Estimates, from a fitted model

# ML-estimated static dielectric constant
Sm0.95Pr0.05VO4: 11.7
Ba2TiSnO6: 30.1
LaO6SnTa (Pnma): 27.3
Sr3GeO5: 12.5
GeO: 14.2
Sr4NdTi3As9O31: 12.8
O8SnTi3: 47.2
Sr3Nb2CuO9: 32.4